Estimates from a network trained on simulations for real and hypothetical materials (not first-principles results)

Q: What does ML-r2SCAN meta-GGA give for K2RaCaCr3O12 (space group P1)?
A: The electronic part of the relative permittivity (εel) is 3.00.

Q: What does ML-r2SCAN meta-GGA give for the (100) face of ordered SnAl0.5Ga0.5 (space group Fm-3m)?
A: The surface energy per unit area is 0.45 J/m2.

Q: What does ML-r2SCAN+rVV10 give for the Ir (001)/RhSi (110) interface (remark: this method failed a lab check)?
A: The work of separation (WoS) is 4.49 J/m2.

Task: estimate the ML-r2SCAN+rVV10 with HSE06 band edges result for Ni (111)/ML ZrS3 (remark: this method failed a lab check).
Answer: Schottky barrier Φn 0.25 eV

Task: estimate the ML-r2SCAN+rVV10 result for K2NpBr4Cl2 (space group C2/m).
Answer: bulk modulus 15.1 GPa

Q: What does ML-r2SCAN meta-GGA give for the (01-18) face of YCo3 (space group R-3m)?
A: The surface energy per unit area is 1.77 J/m2.

Task: estimate the ML-HSE06 hybrid DFT result for rubidium hydrogen selenate (space group P1).
Answer: electronic part of the relative permittivity (εel) 2.29

Task: estimate the ML-r2SCAN+U result for Fe2BiNiO6 (space group P21/m).
Answer: free-carrier plasma frequency 1.01 eV

Task: estimate the ML-r2SCAN+rVV10 result for MgNiAs (space group Pmm2).
Answer: free-carrier plasma frequency 3.78 eV

Task: estimate the ML-r2SCAN and PBEsol+U result for CdInCrS4 (space group Imma).
Answer: low-frequency dielectric constant 13.1

Q: What does ML-r2SCAN meta-GGA give for a film of Ta3B4 on Si (111)?
A: The γ_int is 1.64 J/m2.

Task: estimate the ML-r2SCAN meta-GGA result for a-B1Co95Lu4 (remark: a learned potential made the glass).
Answer: formation energy E_f 0.06 eV/atom